Compound	Method	n-type barrier height [eV]
TiAl(101)/orthorhombic perovskite-type YAlO3(100) interface	ML-r²SCAN+rVV10 with HSE06 band edges	2.7